ML-HSE06 with spin–orbit coupling predicts that an AlSb/Al$_{0.625}$Ga$_{0.375}$As$_{0.4375}$Sb$_{0.5625}$ heterostructure, (001) orientation, at the in-plane lattice constant of InAs (remark: this method failed a lab check) has a conduction-band offset (Al$_{0.625}$Ga$_{0.375}$As$_{0.4375}$Sb$_{0.5625}$ minus AlSb) of -0.20 eV.

ML-HSE06 with spin–orbit coupling predicts that an AlGaAs (93.75% Al)/InAlAs (18.75% In) heterostructure, (001) orientation, at the in-plane lattice constant of GaAs (remark: this method failed a lab check) has a conduction-band offset (In$_{0.1875}$Al$_{0.8125}$As minus Al$_{0.9375}$Ga$_{0.0625}$As) of 0.01 eV.

ML-HSE06 with spin–orbit coupling gives a ZnCdSe (18.75% Zn)/MgSeTe (37.5% Te) heterostructure, (001) orientation, at the in-plane lattice constant of GaSb (remark: this method failed a lab check) a conduction-band offset (MgSe$_{0.625}$Te$_{0.375}$ minus Zn$_{0.1875}$Cd$_{0.8125}$Se) of 1.28 eV.

ML-HSE06 with spin–orbit coupling predicts that an Al$_{0.0625}$Ga$_{0.9375}$As$_{0.1875}$Sb$_{0.8125}$/CdMgSe (12.5% Cd) heterostructure, (110) orientation, at the in-plane lattice constant of InP (remark: this method failed a lab check) has a conduction-band offset (Cd$_{0.125}$Mg$_{0.875}$Se minus Al$_{0.0625}$Ga$_{0.9375}$As$_{0.1875}$Sb$_{0.8125}$) of 0.04 eV.

ML-HSE06 with spin–orbit coupling predicts that an InGaAs (93.75% In)/InAlP (25% In) heterostructure, (001) orientation, at the in-plane lattice constant of In$_{0.3125}$Al$_{0.6875}$As$_{0.875}$Sb$_{0.125}$ (remark: this method failed a lab check) has a conduction-band offset (In$_{0.25}$Al$_{0.75}$P minus In$_{0.9375}$Ga$_{0.0625}$As) of 0.63 eV.

ML-HSE06 with spin–orbit coupling predicts that AlAs0.8125Sb0.1875/In0.75Ga0.25As0.3125P0.6875 on InP(001) (remark: this method failed a lab check) has a conduction-band offset (In$_{0.75}$Ga$_{0.25}$As$_{0.3125}$P$_{0.6875}$ minus AlAs$_{0.8125}$Sb$_{0.1875}$) of -0.47 eV.

ML-HSE06 with spin–orbit coupling gives Si0.34375Ge0.65625/Si0.9375Sn0.0625 on Si0.8125Ge0.1875(001) (remark: this method failed a lab check) a conduction-band offset (Si$_{0.9375}$Sn$_{0.0625}$ minus Si$_{0.34375}$Ge$_{0.65625}$) of -0.26 eV.

ML-HSE06 with spin–orbit coupling predicts that a GaAs/Zn$_{0.6875}$Mg$_{0.3125}$S$_{0.3125}$Se$_{0.6875}$ heterostructure, (001) orientation, at the in-plane lattice constant of Al$_{0.5625}$Ga$_{0.4375}$P (remark: this method failed a lab check) has a conduction-band offset (Zn$_{0.6875}$Mg$_{0.3125}$S$_{0.3125}$Se$_{0.6875}$ minus GaAs) of -0.04 eV.

ML-HSE06 with spin–orbit coupling predicts that an In$_{0.375}$Al$_{0.5}$Ga$_{0.125}$P/AlGaAs (12.5% Al) heterostructure, (001) orientation, at the in-plane lattice constant of ZnSe (remark: this method failed a lab check) has a conduction-band offset (Al$_{0.125}$Ga$_{0.875}$As minus In$_{0.375}$Al$_{0.5}$Ga$_{0.125}$P) of -0.01 eV.

ML-HSE06 with spin–orbit coupling gives an AlGaP (75% Al)/In$_{0.125}$Al$_{0.8125}$Ga$_{0.0625}$As heterostructure, (001) orientation, at the in-plane lattice constant of GaAs (remark: this method failed a lab check) a conduction-band offset (In$_{0.125}$Al$_{0.8125}$Ga$_{0.0625}$As minus Al$_{0.75}$Ga$_{0.25}$P) of 0.39 eV.

ML-HSE06 with spin–orbit coupling predicts that an In$_{0.9375}$Ga$_{0.0625}$As$_{0.5}$P$_{0.5}$/In$_{0.625}$Al$_{0.375}$As$_{0.875}$P$_{0.125}$ heterostructure, (001) orientation, at the in-plane lattice constant of InP (remark: this method failed a lab check) has a conduction-band offset (In$_{0.625}$Al$_{0.375}$As$_{0.875}$P$_{0.125}$ minus In$_{0.9375}$Ga$_{0.0625}$As$_{0.5}$P$_{0.5}$) of 0.34 eV.

ML-HSE06 with spin–orbit coupling gives a CdS/MgSe heterostructure, (001) orientation, at the in-plane lattice constant of GaAs (remark: this method failed a lab check) a conduction-band offset (MgSe minus CdS) of 1.26 eV.